Estimates, from a fitted model

compound | ML-estimated band gap [eV]
Sn2SbS1.56Se0.44I3 = 1.55
K2PdF0.44Cl3.56 = 1.79
Ca2ScTaTe6 = 0.34
Zn0.7014Hg0.3006Te0.97Sb0.028 = 1.08
AsPbBrO2 = 2.97
NaEuIrO4 (P4/nmm) = 0.99
Cu2ZnSn0.69Si0.31S4 = 1.78
Ge0.03Sn0.97Se2 = 1.18
Sr2Sn0.8Ge0.2Se4 = 1.93
K2Al3AgSe6 = 2.76
Rb1.6K0.4SrP2O7 = 6.91
Rb3Y2Fe3O9 = 2.26
Ba2MnCrS6 (Fm-3m) = 0.83
NbS6C2TeCl5 (Cmc21) = 2.03
Rb0.8Tl0.2ReO4 = 3.71
Rb3Ho(AsO4)2 = 5.27
La8Sb2O15 = 3.57
Sr5Bi14O26 = 2.80
NiSe0.34S1.66 = 0.35
Li2In2SiTe6 = 1.59
Sr2NdScO5 = 4.95
Y3.8Ce0.2BaSb2S10 (Pbcm) = 1.70
GeO0.2S0.8 = 1.69
Ca1.6Sr0.4Co2O5 = 1.23
Be1.92Ni0.08C = 1.72
Al0.9In0.1P (P6_3mc) = 2.49
As3BiRb4Se7 = 1.08
Ba0.8Sr0.2MgF4 (Cmc2_1) = 9.59
Sn0.17Ca0.83Se = 2.30
Al2Ag2Bi2O3I8 = 1.97
RbYZnO3 = 4.33
Tb4NbSi4AgO17 = 3.71